Values estimated by a neural network for known or invented materials (not calculations):

According to ML-HSE06 hybrid DFT, SrMg3GeN4 (Cc) has a high-frequency polarizability α∞ of 16.0 Å³ per formula unit.

According to ML-r²SCAN+rVV10, RbPt2Bi2 (I4/mmm) has a D_calc of 10.9 g/cc.

At the ML-r2SCAN meta-GGA level, Ag2RhY8 (C2/m, no. 12) shows a Poisson's coefficient ν of 0.313.

According to ML-r2SCAN meta-GGA, Zr4HfSc (Immm, no. 71) has an interband ε2 at 1.5 eV of 28.6.

At the ML-r²SCAN+U level, Ti3NiCoMgO9 (P3, no. 143) shows a phonon free energy Fph(50 K) of 71.7 meV atom⁻¹.

At the ML-HSE06+SOC level, GaAs0.0625Sb0.9375/InP on InAs(001) shows an estimated Eg(InP) of 0.99 eV.

At the ML-r²SCAN+rVV10 level, the K (110)/V-terminated V3Si (001) (A15 type) interface (remark: this method failed a lab check) shows a work of adhesion Wad (at most 2γ_metal) of 0.265 J/m².

At the ML-r2SCAN meta-GGA level, AgCa2 (I4/mcm, no. 140) shows a CIE 1976 lightness of 90.5.